Surrogate-model predictions

{"compound": "3C-SiC", "space_group": "F-43m", "system": "Cl on C's site next to interstitial Na", "method": "ML-HSE06", "equilibrium binding energy at the valence band's top [eV]": -1.38}
{"compound": "θ-Al2O3", "space_group": "C2/m", "system": "Mg on Al's site next to S on O's site", "method": "ML-predicted HSE06", "fixed-charge binding energy for Mg_Al(-1) + S_O(+2) → Mg_Al–S_O(+1) [eV]": 1.52}
{"compound": "monoclinic HfO2", "space_group": "P21/c", "system": "substitutional C on the O sublattice paired with P on the Hf site", "method": "ML-predicted HSE06", "binding energy of the complex formed via C_O(-2) + P_Hf(-3) → C_O–P_Hf(-5) [eV]": -0.4}
{"compound": "diamond cubic Si", "space_group": "Fd-3m", "system": "Pt_Si-Ni_i pair", "method": "ML-HSE06", "binding energy (positive if they attract) (Pt_Si(0) + Ni_i(0) → Pt_Si–Ni_i(0)) [eV]": 0.53}
{"compound": "wurtzite GaN", "system": "Mo on Ga's site next to interstitial F", "method": "ML-predicted HSE06", "Fermi-level-dependent binding energy at mid-gap [eV]": 1.3}
{"compound": "wurtzite AlN", "system": "N interstitial immediately neighbouring interstitial Li", "method": "ML-HSE06", "stabilization energy of the pair in Li_i(+1) + N_i(+1) → Li_i–N_i(+2) [eV]": -0.46}